Output of a DFT surrogate (not calculations):

Within ML-r2SCAN with HSE06's shift, 75.8TeO₂·24.2Ta₂O₅ glass (remark: a learned potential made the glass; this method failed a lab check) is found to have an estimated Tauc gap of 3.80 eV. Within ML-r2SCAN with HSE06's shift, 48SiO₂·32GeO₂·11WO₃·9SnO₂ glass (remark: a learned potential made the glass; this method failed a lab check) is found to have an estimated Tauc gap of 4.81 eV. Within ML-r2SCAN with HSE06's shift, 40.8Sc₂O₃·59.2HfO₂ glass (remark: a learned potential made the glass; this method failed a lab check) is found to have an estimated Tauc gap of 5.43 eV. Within ML-r2SCAN with HSE06's shift, Si₀.₄₆Ca₀.₃₃Y₀.₂₁O₀.₇₉₉N₀.₅₁₁ glass (remark: a learned potential made the glass; this method failed a lab check) is found to have an estimated Tauc gap of 4.44 eV. Sn₀.₆₉Si₀.₃₁O₀.₉₅₉N₀.₆₉₄ glass was studied in ML-r2SCAN with HSE06's shift (remark: a learned potential made the glass; this method failed a lab check), where its estimated Tauc gap equals 2.51 eV. Hf₀.₇₄Al₀.₁₃Zr₀.₁₃O₁.₅₀₅N₀.₂₈₇ glass was studied in ML-r2SCAN with HSE06's shift (remark: a learned potential made the glass; this method failed a lab check), where its estimated Tauc gap equals 4.07 eV. amorphous Ta37Si34Al29 oxynitride with 21% N was studied in ML-r2SCAN with HSE06's shift (remark: a learned potential made the glass; this method failed a lab check), where its estimated Tauc gap equals 4.06 eV. Within ML-r2SCAN with HSE06's shift, Ge₄₈Si₁₅Te₃₇ glass (remark: a learned potential made the glass; this method failed a lab check) is found to have an estimated Tauc gap of 0.51 eV. amorphous W40Ta35Ti25 oxide was studied in ML-r2SCAN with HSE06's shift (remark: a learned potential made the glass; this method failed a lab check), where its estimated Tauc gap equals 4.09 eV. 43.9Al₂O₃·44.6SiO₂·11.5TiO₂ glass was studied in ML-r2SCAN with HSE06's shift (remark: a learned potential made the glass; this method failed a lab check), where its estimated Tauc gap equals 4.41 eV. Within ML-r2SCAN with HSE06's shift, In₉Sb₂Te₈₉ glass (remark: a learned potential made the glass; this method failed a lab check) is found to have an estimated Tauc gap of 0.54 eV. Within ML-r2SCAN with HSE06's shift, 38.7Y₂O₃·29.4Sc₂O₃·16.8ZrO₂·15.1HfO₂ glass (remark: a learned potential made the glass; this method failed a lab check) is found to have an estimated Tauc gap of 5.35 eV. Within ML-r2SCAN with HSE06's shift, Se₈₃S₁₇ glass (remark: a learned potential made the glass; this method failed a lab check) is found to have an estimated Tauc gap of 1.57 eV. Within ML-r2SCAN with HSE06's shift, 46.9ZrO₂·38.9GeO₂·14.3Nb₂O₅ glass (remark: a learned potential made the glass; this method failed a lab check) is found to have an estimated Tauc gap of 4.58 eV. Within ML-r2SCAN with HSE06's shift, amorphous Hf47Mg37Zr16 oxide (remark: a learned potential made the glass; this method failed a lab check) is found to have an estimated Tauc gap of 5.48 eV. amorphous Bi69Si23Mg8 oxide was studied in ML-r2SCAN with HSE06's shift (remark: a learned potential made the glass; this method failed a lab check), where its estimated Tauc gap equals 3.52 eV. amorphous Si54Zr25Al21 oxynitride with 59% N was studied in ML-r2SCAN with HSE06's shift (remark: a learned potential made the glass; this method failed a lab check), where its estimated Tauc gap equals 3.65 eV. Within ML-r2SCAN with HSE06's shift, amorphous Ge57S43 (remark: a learned potential made the glass; this method failed a lab check) is found to have an estimated Tauc gap of 0.65 eV. Within ML-r2SCAN with HSE06's shift, Nb₁₃Sb₂₀Se₆₇ glass (remark: a learned potential made the glass; this method failed a lab check) is found to have an estimated Tauc gap of 1.29 eV. Within ML-r2SCAN with HSE06's shift, amorphous W17Ag12Te71 (remark: a learned potential made the glass; this method failed a lab check) is found to have an estimated Tauc gap of 0.73 eV. Si₀.₈₅Zr₀.₁₅O₀.₈N₀.₈ glass was studied in ML-r2SCAN with HSE06's shift (remark: a learned potential made the glass; this method failed a lab check), where its estimated Tauc gap equals 3.78 eV. amorphous Te15S85 was studied in ML-r2SCAN with HSE06's shift (remark: a learned potential made the glass; this method failed a lab check), where its estimated Tauc gap equals 1.66 eV. Si₀.₇₇Ti₀.₂₃O₁.₃₁N₀.₄₆ glass was studied in ML-r2SCAN with HSE06's shift (remark: a learned potential made the glass; this method failed a lab check), where its estimated Tauc gap equals 3.76 eV. amorphous Hf83Zr14Si3 oxide was studied in ML-r2SCAN with HSE06's shift (remark: a learned potential made the glass; this method failed a lab check), where its estimated Tauc gap equals 5.38 eV. amorphous B60Si30Sr10 oxide was studied in ML-r2SCAN with HSE06's shift (remark: a learned potential made the glass; this method failed a lab check), where its estimated Tauc gap equals 7.31 eV. amorphous Mo79Mg9La6K6 oxide was studied in ML-r2SCAN with HSE06's shift (remark: a learned potential made the glass; this method failed a lab check), where its estimated Tauc gap equals 4.06 eV. amorphous Sb50Zr41Mo9 oxide was studied in ML-r2SCAN with HSE06's shift (remark: a learned potential made the glass; this method failed a lab check), where its estimated Tauc gap equals 3.87 eV. Hf₀.₅₇Al₀.₄₃O₁.₂₃₃N₀.₃₆₈ glass was studied in ML-r2SCAN with HSE06's shift (remark: a learned potential made the glass; this method failed a lab check), where its estimated Tauc gap equals 4.13 eV. Within ML-r2SCAN with HSE06's shift, 81.3SiO₂·7Al₂O₃·11.8CaO glass (remark: a learned potential made the glass; this method failed a lab check) is found to have an estimated Tauc gap of 7.01 eV. Within ML-r2SCAN with HSE06's shift, amorphous Si63Lu37 oxide (remark: a learned potential made the glass; this method failed a lab check) is found to have an estimated Tauc gap of 6.28 eV. Within ML-r2SCAN with HSE06's shift, 59.1TeO₂·33.3HfO₂·7.5Y₂O₃ glass (remark: a learned potential made the glass; this method failed a lab check) is found to have an estimated Tauc gap of 3.83 eV. Within ML-r2SCAN with HSE06's shift, amorphous Hf76Y18Al6 oxide (remark: a learned potential made the glass; this method failed a lab check) is found to have an estimated Tauc gap of 5.52 eV.